Estimated by a model fitted to DFT

Formula, Theory, Remark, Work of separation [J/m²]
HoTl(100)/YRh2(111) interface, surrogate r²SCAN+rVV10, -, 3.5
CoAl(110) in contact with WO3(−101), surrogate r²SCAN+rVV10, this method failed a lab check: a work of adhesion's change between two substrates, 1.13
HfRu(111)/Pb(111) interface, surrogate r²SCAN+rVV10, -, 2.82
P42/mnm MoO2(001) on Cmcm NiB(110), surrogate r²SCAN+rVV10, -, 1.92
ScAl3(111)/trigonal GeO2(10-10) interface, surrogate r²SCAN+rVV10, this method failed a lab check: work of separation, 2.91
Ti2InN(0001)/LaCd(100) interface, surrogate r²SCAN+rVV10, -, 2.81
NiGe(001)/Co2FeSi(111) interface, surrogate r²SCAN+rVV10, -, 4.15
Fm-3m Cs2PtCl6(100) on R-3m RbSmS2(0001), surrogate r²SCAN+rVV10, -, 0.49
ZrSi2(010)/LiBr(110) interface, surrogate r²SCAN+rVV10, this method failed a lab check: work of separation, 0.72
P6/mmm LaGa2(0001) on R-3m Bi2GeTe4(0001), surrogate r²SCAN+rVV10, this method failed a lab check: work of separation, 2.01
CuAu(101)/LiZn(110) interface, surrogate r²SCAN+rVV10, -, 2.76
TaNi2(001)/Rb2Se(110) interface, surrogate r²SCAN+rVV10, this method failed a lab check: work of separation, 1.04
NaBr(110)/Sr3GeO(100) interface, surrogate r²SCAN+rVV10, -, 0.53
LaGaO3(110)/LaRhO3(110) interface, surrogate r²SCAN+rVV10, -, 2.03
Co2FeSi(111)/BeS(100) interface, surrogate r²SCAN+rVV10, this method failed a lab check: work of separation, 2
TaN(11-20) (P-62m)/Ba2In2O5(100) interface, surrogate r²SCAN+rVV10, this method failed a lab check: work of separation, 2.07
P63/mmc BaNiO3(11-20) on P213 OsSi(100), surrogate r²SCAN+rVV10, -, 2.09
Ta4AlC3(0001)/cubic CdS(111)A interface, surrogate r²SCAN+rVV10, this method failed a lab check: work of separation, 2.41
Hf5Si3(10-11)/PbSe(111) interface, surrogate r²SCAN+rVV10, this method failed a lab check: work of separation, 1.97
TaSb2(20-1)/Pt(100) interface, surrogate r²SCAN+rVV10, -, 3.06
I4/mmm MoSi2(001) on Pnma ThSe2(100), surrogate r²SCAN+rVV10, this method failed a lab check: work of separation, 0.94
ZnF2(110)/Ar(100) interface, surrogate r²SCAN+rVV10, -, 0.13
WB(001)/W2C(111) interface, surrogate r²SCAN+rVV10, -, 4.27
TaRu(111)/ZrNi3(10-10) interface, surrogate r²SCAN+rVV10, -, 4.63
P21/c LaVO4(010) on R-3m YOF(0001), surrogate r²SCAN+rVV10, -, 0.58
Cr5B3(112)/Pt2Ge(10-10) interface, surrogate r²SCAN+rVV10, -, 4.43
C2/c Cu6Sn5(001) on C2/c SrSiO3(11-1), surrogate r²SCAN+rVV10, this method failed a lab check: work of separation, 0.63
Nb5B6(010)/Gd2Ti2O7(100) interface, surrogate r²SCAN+rVV10, this method failed a lab check: work of separation, 1.94
CoAl(100)/Ca2Ta2O7(100) interface, surrogate r²SCAN+rVV10, this method failed a lab check: work of separation, 1.37
GaO2H(100)/SrS(100) interface, surrogate r²SCAN+rVV10, -, 0.56
Tm2O3(110)/cubic C(100) interface, surrogate r²SCAN+rVV10, -, 2.12
RbCaF3(100)/MgSe2(100) interface, surrogate r²SCAN+rVV10, -, 0.56